Machine-learning estimates, not calculations

According to ML-r²SCAN+rVV10, a Re(0001) coating on SrMoO₄(001) (remark: this method failed a lab check: a work of adhesion's change between two substrates) has a separation work of 0.9 J m⁻².
According to ML-r²SCAN+rVV10, tetragonal BaTiO₃(100) with a TbNiSb(100) overlayer has an ideal work of separation (W_sep) of 1.94 J m⁻².
According to ML-r²SCAN+rVV10, I4/mcm V5Si3(100) on Pm-3m TmIn3(100) has an ideal work of separation (W_sep) of 3.36 J m⁻².
At the ML-r²SCAN+rVV10 level, HfW₂(111) with a Cu₃Au(110) overlayer shows an ideal work of separation (W_sep) of 4.33 J m⁻².
At the ML-r²SCAN+rVV10 level, Li(110) on MoSi2(110) (molybdenum disilicide structure) (remark: this method has passed no lab check, and failed one on pairs that react) shows a separation work of 1.85 J m⁻².
At the ML-r²SCAN+rVV10 level, ScCl₃(0001) with a TiSi(001) overlayer (remark: this method failed a lab check: work of separation) shows an ideal work of separation (W_sep) of 0.44 J m⁻².
According to ML-r²SCAN+rVV10, CuZn(110) on Y-ended YB2(0001) (aluminium diboride structure) (remark: this method has passed no lab check, and failed one on pairs that react) has a separation work of 2.61 J m⁻².
According to ML-r²SCAN+rVV10, Fm-3m Au(100) on I4/mcm Pt3Ge(101) has an ideal work of separation (W_sep) of 2.64 J m⁻².
According to ML-r²SCAN+rVV10, ScTe(101̄1) with a NbAu₂(101̄0) overlayer has an ideal work of separation (W_sep) of 2.6 J m⁻².
According to ML-r²SCAN+rVV10, C2/m NbAs2(001) on I4/mcm CuAl2(101) has an ideal work of separation (W_sep) of 2.6 J m⁻².
At the ML-r²SCAN+rVV10 level, Bi₂GeTe₄(0001) with a Cu(111) overlayer (remark: this method failed a lab check: work of separation) shows an ideal work of separation (W_sep) of 1.07 J m⁻².
According to ML-r²SCAN+rVV10, Pt(100) with a Ti₃Al(0001) overlayer has an ideal work of separation (W_sep) of 6.22 J m⁻².
At the ML-r²SCAN+rVV10 level, P4/nmm CuMnAs(100) on Cmcm BaPdS2(110) (remark: this method failed a lab check: work of separation) shows an ideal work of separation (W_sep) of 1.26 J m⁻².
At the ML-r²SCAN+rVV10 level, ZrNi₃(101̄0) with a Ti(101̄1) overlayer shows an ideal work of separation (W_sep) of 5.04 J m⁻².
According to ML-r²SCAN+rVV10, MgAu(110) with a ThIr₅(101̄0) overlayer has an ideal work of separation (W_sep) of 2.98 J m⁻².
At the ML-r²SCAN+rVV10 level, Sr₂Si(001) with a Rh(100) overlayer (remark: this method failed a lab check: work of separation) shows an ideal work of separation (W_sep) of 3.02 J m⁻².